Values estimated by a neural network for real and hypothetical materials

monoclinic Pt$_5$Se$_4$(001) grown on stannite Cu$_2$CdGeTe$_4$(110) by ML-r2SCAN+rVV10 (remark: this method failed a lab check) -> W$_{sep}$ 0.7 J/m²
bcc tungsten, Ga in dilute solid solution by ML-DFT (r2SCAN) -> enthalpy of dissolution of the solute from its elemental form 0.7 eV
a-HfSiO$_4$–crystalline Tc$_3$AlN$_4$ interface, with 2 interfacial O atoms per nm² by ML-DFT (r2SCAN) (remark: a learned potential made the glass) -> unrelaxed work of separation 2.1 J/m²
amorphous Ti41Cu34Ir19Co6 by ML-DFT (r2SCAN) (remark: a learned potential made the glass) -> mass density (ρ) 9.5 g cm⁻³
bismuth manganese antimonide Bi$_2$MnSb (P4$_2$/nmc, #137) by ML-DFT (r2SCAN) -> modulus of rigidity (G) 14 GPa
Ca$_2$V$_2$O$_7$ (calcium pyrovanadate) (C2/m, #12), Ni on the vanadium site (Ni$_{\mathrm{V}}$) by ML-hybrid DFT (HSE06) (remark: further charges may be stable) -> (0/-) thermodynamic transition level above the valence band edge 1.9 eV
Zr5In3S (P63/mcm) by ML-DFT (r2SCAN) -> E$_{form}$ -0.8 eV per atom
cubic LaPb$_3$(111)/trirutile MgTa$_2$O$_6$(101) interface by ML-r2SCAN+rVV10 with HSE06 band edges (remark: this method failed a lab check) -> n-SBH 0.4 eV
Fm-3m PbF2(111) on Pnma MoO3(100) by ML-r2SCAN+rVV10 (remark: this method failed a lab check) -> W$_{sep}$ 0.2 J/m²
Sc$_2$Ti$_9$Sn$_4$P$_6$N (P6$_3$/mmc, #194) by ML-DFT-PBEsol -> K$_0$ 128 GPa
yttrium zinc telluride Y$_4$ZnTe$_3$ (R$\bar{3}$m, #166) by ML-r2SCAN+rVV10 -> plasma energy ħω_p 2.4 eV
Ba9Sr3AlBi9 (Ibam, orthorhombic) by ML-r2SCAN+rVV10 -> m$_h$* 0.7 mₑ
Sr$_5$Ge$_2$P$_6$ (Pbam, #55) by ML-r2SCAN+rVV10 -> plasma energy ħω_p 0.4 eV
film of chalcopyrite AgAlTe$_2$(101) on hexagonal WSe$_2$(0001) by ML-r2SCAN+rVV10 with HSE06 band edges -> band offset VBM(AgAlTe$_2$) − VBM(WSe$_2$) -0.2 eV
K$_8$Ba$_5$Tb$_5$Ga$_4$ intermetallic (P6$_3$/mmc, #194) by ML-r2SCAN+rVV10 -> plasma energy ħω_p 1.2 eV
InAs0.8125P0.1875/AlAs on GaSb(001) by ML-HSE06 with spin–orbit coupling (remark: this method failed a lab check) -> band offset VBM(InAs$_{0.8125}$P$_{0.1875}$) − VBM(AlAs) 0.1 eV